Estimates, from a fitted model

For each compound: ML-estimated band gap [eV]; ML-estimated bulk modulus K [gigapascals]
In₁.₈₅Ga₀.₁₅Se₃ is 1.8 33.8
BaTe₁.₉S₀.₁Ag₂ is 1.3 39.8
AsS₆BrF₆ is 2.8 10.8
Li3.8H0.2GeO4 is 6.0 72
LaCl₀.₁F₂.₉ is 8.4 94
GdAu(AsO₄)₂ is 3.0 74
Se₁.₈₄Mo₂PbS₀.₁₆O₁₁ is 3.0 41.8
SrClO is 4.0 39.1